Estimated by a model fitted to DFT

ML-HSE06 run on monoclinic HfO2, interstitial F next to interstitial N (remark: shallow levels aren't counted) finished: 0/-2 thermodynamic level (from VBM) = 2.96 eV
estimated HSE06 run on 2H-MoS2 (space group P63/mmc), 1NN complex of a single In atom replacing Mo with a vacancy left by a missing S atom (remark: shallow levels aren't counted) finished: ε(0/-1) − E_V = 0.07 eV
ML-HSE06 run on ZrSiO4 (space group I41/amd), complex of O at an interstitial site and the Ga-on-Zr substitution at nearest-neighbour separation (remark: shallow levels aren't counted) finished: +1/0 ionization level above the VBM = 0.91 eV
ML-predicted HSE06 run on monoclinic ZrO2 (space group P21/c), Ga on Zr's site next to a vacancy of Zr (remark: shallow levels aren't counted) finished: ε(-1/-3) above the valence band maximum = 2.08 eV
ML-estimated HSE06 run on wurtzite AlN, complex of a Si atom occupying a N site and Y substituting for Al (remark: shallow levels aren't counted) finished: +4/+3 thermodynamic level (from VBM) = 0.46 eV
ML-HSE06 run on B4 ZnO, V_Zn defect and an extra N atom between lattice sites on neighbouring sites (remark: shallow levels aren't counted) finished: +1/0 level relative to the VBM = 0.77 eV
ML-HSE06 run on rutile GeO2 (space group P42/mnm), Te on O's site next to a vacancy of Ge (remark: shallow levels aren't counted) finished: transition level for -3/-4 relative to the VBM = 3.2 eV
ML-estimated HSE06 run on β-Ga2O3 (space group C2/m), Sn on Ga's site next to interstitial Cl (remark: shallow levels aren't counted) finished: energy of the +2/+1 transition above the valence band top = 2.31 eV